Machine-learning estimates, not calculations

* Immm Nb3B4(001) on P63/mmc AlTi4N3(0001): ML-r²SCAN+rVV10 work of separation (WoS) 4.44 J m⁻²
* P63/mmc Tm(10-11) on P-3m1 SrZn2P2(0001): ML-r²SCAN+rVV10 (remark: this method failed a lab check: work of separation) work of separation (WoS) 2.31 J m⁻²
* NdZn(100) [Pm-3m] on top of NdTe(100) [Fm-3m]: ML-r²SCAN+rVV10 work of separation (WoS) 1.42 J m⁻²
* Nb3Au(100) [Pm-3n] on top of Na(100) [Im-3m]: ML-r²SCAN+rVV10 work of separation (WoS) 1.42 J m⁻²
* DyH2(111) [Fm-3m] on top of FeSi(100) [P213]: ML-r²SCAN+rVV10 (remark: this method failed a lab check: work of separation) work of separation (WoS) 2.68 J m⁻²
* ZnGeP2(101) [I-42d] on top of ZnCN2(110) [I-42d]: ML-r²SCAN+rVV10 work of separation (WoS) 0.73 J m⁻²
* SrH2(100) [Pnma] on top of ZnSe(110) [F-43m]: ML-r²SCAN+rVV10 work of separation (WoS) 1.02 J m⁻²
* TiN(001)/rock salt-structured VC(001): ML-r²SCAN+rVV10 (remark: this method has passed no lab check, and failed one on pairs that react) interfacial cleavage energy 1.51 J m⁻²
* Co(100) [Fm-3m] on top of Ni2B(101) [I4/mcm]: ML-r²SCAN+rVV10 work of separation (WoS) 4.43 J m⁻²
* Pm-3m MgAu(110) on R-3m KNdTe2(10-11): ML-r²SCAN+rVV10 (remark: this method failed a lab check: work of separation) work of separation (WoS) 0.54 J m⁻²
* ScS(100) [Fm-3m] on top of BaCO3(101) [Pnma]: ML-r²SCAN+rVV10 (remark: this method failed a lab check: work of separation) work of separation (WoS) 0.69 J m⁻²
* RbSmSe2(0001) [R-3m] on top of CdS(0001)B [P63mc]: ML-r²SCAN+rVV10 work of separation (WoS) 0.61 J m⁻²
* Nb(110)/wolframite-structured ZnWO4(010): ML-r²SCAN+rVV10 (remark: this method failed a lab check: a work of adhesion's change between two substrates) interfacial cleavage energy 2.1 J m⁻²
* CuAu(001) [P4/mmm] on top of Y6WO12(11-20) [R-3]: ML-r²SCAN+rVV10 (remark: this method failed a lab check: work of separation) work of separation (WoS) 1.42 J m⁻²
* Pm-3m HfIr3(100) on I4/m Ti5Te4(100): ML-r²SCAN+rVV10 work of separation (WoS) 2.76 J m⁻²
* Im-3m K(110) on Pm-3n Nb3Ge(110): ML-r²SCAN+rVV10 work of separation (WoS) 1.17 J m⁻²
* YbIn(110) [Pm-3m] on top of Li2Te(110) [Fm-3m]: ML-r²SCAN+rVV10 (remark: this method failed a lab check: work of separation) work of separation (WoS) 0.81 J m⁻²
* Sr3GeO(100) [Pnma] on top of Sr2GeSe4(100) [Ama2]: ML-r²SCAN+rVV10 work of separation (WoS) 1.35 J m⁻²
* YAg(111) [Pm-3m] on top of ThSe2(001) [Pnma]: ML-r²SCAN+rVV10 (remark: this method failed a lab check: work of separation) work of separation (WoS) 1.64 J m⁻²
* P63/mmc MoS2(0001) on P63/mmc Li3As(0001): ML-r²SCAN+rVV10 work of separation (WoS) 0.45 J m⁻²
* Cu(111) [Fm-3m] on top of Ge2ON2(110) [Cmc21]: ML-r²SCAN+rVV10 (remark: this method failed a lab check: work of separation) work of separation (WoS) 1.78 J m⁻²
* Immm Ti3B4(001) on P6/mmm YSi2(10-10): ML-r²SCAN+rVV10 work of separation (WoS) 3.04 J m⁻²
* Mo2N(100) [I41/amd] on top of Ni3Sn4(001) [C2/m]: ML-r²SCAN+rVV10 work of separation (WoS) 2.42 J m⁻²
* I41/amd Sn(110) on Pm-3m YMg(111): ML-r²SCAN+rVV10 work of separation (WoS) 2.56 J m⁻²